Estimated by a model fitted to DFT

At the ML-estimated r²SCAN+rVV10 level, hexagonal Dy(10-10)/tetragonal ZnP2(001) (remark: this method failed a lab check: work of separation) shows an ideal work of separation (W_sep) of 2.3 J/m^2. According to ML-estimated r²SCAN+rVV10, I4/mmm TiH2(101) on Fm-3m Na2Se(111) (remark: this method failed a lab check: work of separation) has an ideal work of separation (W_sep) of 0.3 J/m^2. According to ML-estimated r²SCAN+rVV10, Fm-3m Th(111) on Fm-3m CaSe(100) (remark: this method failed a lab check: work of separation) has an ideal work of separation (W_sep) of 0.8 J/m^2. At the ML-estimated r²SCAN+rVV10 level, B2 TiRe(100)/fcc Pb(111) shows an ideal work of separation (W_sep) of 2.8 J/m^2. At the ML-estimated r²SCAN+rVV10 level, cubic YB12(100)/HfO2(010) (Pbca) (remark: this method failed a lab check: work of separation) shows an ideal work of separation (W_sep) of 2.8 J/m^2. According to ML-estimated r²SCAN+rVV10, cubic InP(100)/tetragonal AgIn5Se8(001) has an ideal work of separation (W_sep) of 1 J/m^2. At the ML-estimated r²SCAN+rVV10 level, Pm-3m LaZn(110) on Pm-3m TlCl(110) (remark: this method failed a lab check: work of separation) shows an ideal work of separation (W_sep) of 1.2 J/m^2. At the ML-estimated r²SCAN+rVV10 level, double perovskite Ca3WO6(001)/tetragonal AlInAs2(112) [zincblende (110)] shows an ideal work of separation (W_sep) of 1.2 J/m^2. According to ML-estimated r²SCAN+rVV10, Pm-3m CsBr(110) on I-42d AgGaS2(101) has an ideal work of separation (W_sep) of 0.4 J/m^2. At the ML-estimated r²SCAN+rVV10 level, orthorhombic YSi(001)/cubic Co2MnSi(110) shows an ideal work of separation (W_sep) of 2.7 J/m^2. At the ML-estimated r²SCAN+rVV10 level, rhombohedral HgIn(01-12)/cubic TmAu(100) shows an ideal work of separation (W_sep) of 2.3 J/m^2. According to ML-estimated r²SCAN+rVV10, Fm-3m ThP(100) on P41212 TeO2(101) (remark: this method failed a lab check: work of separation) has an ideal work of separation (W_sep) of 2.1 J/m^2.